In place of calculations or measurements, all entries below give a machine-learned model's estimate of what the named method would yield. Some random noise has been added.

Within the estimated hybrid DFT (HSE06) approximation, the total binding energy (energy released on assembling the neutral cluster from isolated neutral defects) for a dopant-vacancy complex of composition BiBe3V in diamond cubic silicon (Fd-3m) takes the value 7.2 eV.
If estimated hybrid DFT (HSE06) is used for Mn on Ge's site next to interstitial O in diamond-cubic Ge (Fd-3m), the resulting pairing energy (energy released on pairing) for neutral defects is 0.97 eV.
According to estimated hybrid DFT (HSE06), the neutral-interstitial binding energy for a vacancy decorated with four P on adjacent substitutional sites in Ge (germanium) with one Hf atom in an interstitial position attached equals 3.1 eV.
Method: estimated hybrid DFT (HSE06); property: pair binding energy (neutral defects, positive if bound); structure: interstitial Ru next to interstitial vanadium in diamond cubic Si (Fd-3m); value: about 0.7 eV.
The estimated hybrid DFT (HSE06) number for the stepwise interstitial binding energy of the defect in diamond-cubic Ge (Fd-3m) made by adding the O_i defect to the AsV complex (remark: all defects neutral) is 1.3 eV.
Estimated incremental binding energy (separate cluster and interstitial minus the combined complex, all neutral) for the complex formed when an interstitial W atom joins a vacancy decorated with three Se on adjacent substitutional sites in Ge (estimated hybrid DFT (HSE06)): 2.0 eV.
The short answer is that the estimated hybrid DFT (HSE06) association energy (neutral pair from neutral constituents, positive = bound) for a vacancy of Si next to Cd on Si's site in diamond cubic Si (Fd-3m) is about 2.25 eV.
The table lists the estimated hybrid DFT (HSE06) E_bind for neutral pair from neutral constituents (positive if bound) for a bromine–nitrogen defect pair (Br_{Ge}–N_{i}) in zincblende Si0.5Ge0.5 (an ordered alloy) as 3.0 eV.
The entry for Ag at an interstitial site attached to the vacancy-centred Te2V cluster in diamond cubic Si (Fd$\bar{3}$m) (remark: all defects neutral) records the estimated hybrid DFT (HSE06) incremental interstitial binding energy as about 2.69 eV.
Method: estimated hybrid DFT (HSE06); property: binding energy (positive if they attract) (between neutral defects); structure: a complex of S at a substitutional site and Zr at a substitutional site in Si; value: 1.67 eV.
We report the estimated hybrid DFT (HSE06) E<sub>b</sub> (neutral defects, positive if bound) for La replacing Ge neighboring a S interstitial defect (La<sub>Ge</sub>–S<sub>i</sub>) in zinc-blende GeSi (F-43m, ordered alloy phase) as about 2.2 eV.
Within estimated hybrid DFT (HSE06), the E_bind (neutral pair from neutral constituents, positive = bound) for substitutional Cu paired with a Ti interstitial in Si comes to 2.3 eV.
Property: association energy for neutral defects (positive = bound); system: a W_i-C_Ge pair in Ge; estimated hybrid DFT (HSE06) value: about 1.5 eV.
In this work, the binding energy for neutral pair from neutral constituents (positive if bound) for Ag on Si's site next to Au on Ge's site in zinc-blende SiGe (F-43m, an ordered alloy) at the estimated hybrid DFT (HSE06) level is 0.92 eV.
For Zr at an interstitial site attached to a dopant-vacancy complex of composition Sb3V in diamond-cubic Ge (remark: all defects neutral), the binding energy of the added interstitial at the estimated hybrid DFT (HSE06) level of theory is about 1.8 eV.
The value we adopt for the estimated hybrid DFT (HSE06) binding energy (positive means attraction) for neutral pair from neutral constituents of the Li interstitial complexed with the Ru interstitial in diamond-cubic germanium is about 1.45 eV.
Question: For a nickel interstitial complexed with a chromium atom occupying a silicon lattice site (Ni(i)–Cr(Si)) in zinc-blende Si0.5Ge0.5 (F-43m, an ordered alloy), what is the E_bind (neutral defects, energy cost of separating the pair) in estimated hybrid DFT (HSE06)? Answer: about 2.0 eV.
Density functional theory with estimated hybrid DFT (HSE06) puts the association energy for neutral pair from neutral constituents (energy released on pairing) for Fe_Si–Au_Si in zinc-blende Si0.5Ge0.5 (long-range-ordered alloy) at about 0.7 eV.
